ML estimates for possibly hypothetical materials (not calculations)

Formula & Symmetry & Method & Result \\
\hline
BaY$_{2}$Mg$_{6}$ & P6/mmm & ML-r2SCAN & Young's modulus E 49.7 GPa \\
W$_{2}$VB$_{2}$ & P4/mbm & ML-r2SCAN & volume magnetization μ$_{0M}$ 0.029 T \\
Tl15Pt15Se2S3 & P4mm & ML-r2SCAN & magnetic moment per atom 0.000 μB per atom \\
HgBiAlTe$_{4}$ & I$\bar{4}$ & ML-r2SCAN shifted to the HSE06 gap + spin-orbit coupling & predicted energy difference ΔE (absorption onset minus band gap) 0.207 eV \\
LaSc$_{2}$Te & P4/mmm & ML-r2SCAN & optical reflectivity R at 550 nm 51.6 % \\
Tb$_{2}$Ti$_{2}$O$_{5}$S$_{2}$ & I4/mmm & ML-r2SCAN & ΔE(VB1–VB2) 0.000 eV \\
Rh$_{2}$AuP & P4/mmm & ML-r2SCAN & maximum plasma frequency 5.28 eV \\
Zr$_{6}$AgBi$_{2}$ & P$\bar{6}$2m & ML-r2SCAN & E$_{coh}$ per atom 4.89 eV atom⁻¹ \\
Na$_{3}$NiH$_{5}$ & P4/mbm & ML-r2SCAN shifted to the HSE06 gap & 589 nm refractive index 1.93 \\
CaFe$_{2}$Ga$_{6}$ & P6/mmm & ML-r2SCAN & absorption cross section per particle volume (C$_{abs}$/V) for a small sphere immersed in water, 700 to 1350 nm 3.42 μm²/μm³ \\
La$_{2}$Ga$_{10}$CoAu & P4/mmm & ML-r2SCAN & C$_{33}$ 142 GPa \\
Al6BiAs5 & C2/m & ML-r2SCAN+rVV10 & longitudinal wave speed c$_{L}$ 5.19 km s⁻¹ \\